formula & symmetry & functional & result \\
\hline
zinc orthotitanate & Fd-3m, no. 227 & ML-HSE06 & ε∞ 4.2 \\
Be2InSbN4 & Pmn21 & ML-HSE06 & ε∞ 5.6 \\
Sc2Ba3P4 & I41/acd, no. 142 & ML-r2SCAN & ε∞ 7.8 \\
NbSO5 & P1, no. 1 & ML-r²SCAN and r²SCAN+rVV10 & ε∞ 4.0 \\
Ag3Ho9Ge2O22 & C2/c, no. 15 & ML-r2SCAN & ε∞ 5.1 \\
Cu3Ta3Y5O18 & P-1, no. 2 & ML-r²SCAN+U and HSE06 & ε∞ 4.3 \\
BaP2N4 & Cc & ML-r2SCAN & ε∞ 4.2 \\
ordered MgTe0.5S0.5 & I-42d, no. 122 & ML-HSE06 & ε∞ 4.5 \\
ordered Sc0.125Al0.125In0.25Ga0.5N & Cc, no. 9 & ML-r2SCAN & optical dielectric constant calculated with r2SCAN 5.8 \\
TlFeO4C & P63/m, no. 176 & ML-r²SCAN+U and HSE06 & ε∞ 4.2 \\
CdCa4Na3TeF11 & Pm, no. 6 & ML-r2SCAN & optical dielectric constant calculated with r2SCAN 2.6 \\
Pa2BaO6 & C2/m, no. 12 & ML-r2SCAN & ε∞ 4.2 \\
SrRaC2O6 & R-3, no. 148 & ML-r2SCAN & optical dielectric constant calculated with r2SCAN 2.7 \\
Ga5TiGd3O14 & P321, no. 150 & ML-HSE06 & ε∞ 3.8 \\
Nb3LaO9 & C2/m, no. 12 & ML-HSE06 & ε∞ 5.0 \\
Ca16TaAg3Sn4Te20O2 & P-1 & ML-r²SCAN and r²SCAN+rVV10 & ε∞ 9 \\
OsCr2CsO6 & Cmcm, no. 63 & ML-PBEsol+U, on the structure from r²SCAN+U & ε∞ 5.0 \\
cesium tellurium iodide & Fm-3m, no. 225 & ML-HSE06 & ε∞ 5.0 \\
lithium tungstate & P-1, no. 2 & ML-HSE06 & ε∞ 2.9 \\
ScAlN2 & P-6m2 & ML-r²SCANh & ε∞ 5.7 \\
Rh2SrO4 & Fd-3m, no. 227 & ML-HSE06 & ε∞ 5.2 \\
Mg6YAlB6O18 & R-3, no. 148 & ML-r2SCAN & optical dielectric constant calculated with r2SCAN 2.9 \\
BaMgF4 & P-1, no. 2 & ML-HSE06 & ε∞ 2.2 \\
AlK3O3 & C2/m, no. 12 & ML-HSE06 & ε∞ 2.5 \\